At the ML-r²SCAN+U level, TaFe2Tc3Rh3O15 [P-1] (at 300 K) shows a cutoff frequency for 50% of the phonon heat transport of 67.6 cm-1.